Estimated by a model fitted to DFT

Task: estimate the surrogate HSE06 result for Ca on C's site next to Mo on C's site in 4H-SiC (remark: shallow levels aren't counted).
Answer: thermodynamic 0/-1 level above the valence band 2.46 eV

Task: estimate the ML-estimated HSE06 result for F on O's site next to Si on Be's site in wurtzite BeO (P63mc) (remark: shallow levels aren't counted).
Answer: energy of the -1/-3 transition above the valence band top 8.52 eV

Task: estimate the ML-estimated HSE06 result for the C interstitial paired with substitutional Hf on the Al site at nearest-neighbour distance in alpha-Al2O3 (remark: shallow levels aren't counted).
Answer: ε(+5/+3) − E_V 1.53 eV

Q: What does ML-HSE06 give for a complex of substitutional La on the Ga sublattice and Te in place of one O atom in InGaZnO4 (P2/m) (an ordered alloy) (remark: shallow levels aren't counted)?
A: The transition level for +5/+4 relative to the VBM is 0.12 eV.

Q: What does ML-estimated HSE06 give for a complex of a carbon atom occupying an oxygen site and titanium at a lanthanum site in hexagonal La2O3 (remark: shallow levels aren't counted)?
A: The location of ε(+5/+3) above the valence band edge is 2.7 eV.

Task: estimate the ML-estimated HSE06 result for an empty Zn lattice site adjacent to Sc substituting for Zn in wurtzite ZnO (remark: shallow levels aren't counted).
Answer: transition level above valence band (+1/0) 0.31 eV

Q: What does ML-predicted HSE06 give for B on N's site next to Y on B's site in bulk hexagonal BN (remark: shallow levels aren't counted)?
A: The transition level above valence band (0/-1) is 3.48 eV.

Task: estimate the ML-predicted HSE06 result for one C atom in place of a host As atom paired with one O atom in place of a host As atom at nearest-neighbour distance in cubic BAs (F-43m) (remark: shallow levels aren't counted).
Answer: 0/-1 charge-state transition energy above the VBM 1.07 eV

Task: estimate the ML-estimated HSE06 result for Ta occupying one W site as a nearest neighbour of Al at a site normally held by W in tungstenite (WS2) (P63/mmc) (remark: shallow levels aren't counted).
Answer: transition level for -2/-3 relative to the VBM 1.01 eV

Task: estimate the surrogate HSE06 result for substitutional Mn on the Ga site paired with the B_Ga substitutional defect at nearest-neighbour distance in monoclinic Ga2O3 (remark: shallow levels aren't counted).
Answer: location of ε(0/-1) above the valence band edge 2.75 eV

Task: estimate the ML-estimated HSE06 result for a nearest-neighbor pair of a vacant zirconium site and a vacancy on the zirconium site in monoclinic ZrO2 (remark: shallow levels aren't counted).
Answer: transition level for -1/-2 relative to the VBM 1.79 eV

Task: estimate the surrogate HSE06 result for Zn substituting for Si with Zn on the Si sublattice as its nearest neighbour in hafnon, HfSiO4 (remark: shallow levels aren't counted).
Answer: ε(-3/-4) referenced to the valence band edge 2.84 eV

Q: What does ML-estimated DFT-HSE06 give for a substitutional Ge dopant complexed with a vanadium interstitial in cubic diamond (carbon) (remark: shallow levels aren't counted)?
A: The trap level E$_t$ − E$_v$ (+/0) is 3.42 eV.

Q: What does surrogate HSE06 give for a nearest-neighbor pair of a Fe_i interstitial and Li in place of one Mg atom in MgO (Fm-3m) (remark: shallow levels aren't counted)?
A: The location of ε(+2/+1) above the valence band edge is 1.92 eV.

Task: estimate the estimated HSE06 result for a complex of one Si atom in place of a host N atom and an empty N lattice site at nearest-neighbour separation in wurtzite AlN (P63mc) (remark: shallow levels aren't counted).
Answer: +1/0 level, VBM-referenced 2.12 eV

Q: What does ML-predicted HSE06 give for the Li interstitial and C substituting for O on neighbouring sites in quartz-type GeO2 (remark: shallow levels aren't counted)?
A: The transition level above valence band (+3/+2) is 1.54 eV.